Machine-learning estimates for possibly hypothetical materials (not simulated directly).

According to ML-HSE06, substitutional P on the As site in Sr$_{3}$As$_{4}$ (Fdd2) (remark: further charges may be stable) has an E(0/−) - E$_{VBM}$ of 1.30 eV.
At the ML-DD-RSH-CAM level, substitutional Pd on the Au site in Au$_{2}$GaBS$_{4}$ (I-4) (remark: further charges may be stable) shows an E(0/−) - E$_{VBM}$ of 1.79 eV.
At the ML-DD-RSH-CAM level, substitutional Sb on the Se site in Cu$_{2}$HgTeSe$_{4}$ (I-4) (remark: further charges may be stable) shows an E(0/−) - E$_{VBM}$ of 0.27 eV.
According to ML-HSE06, a vacant Sb site in Ba$_{3}$InSb$_{3}$ (Pnma) (remark: further charges may be stable) has an E(0/−) - E$_{VBM}$ of 0.73 eV.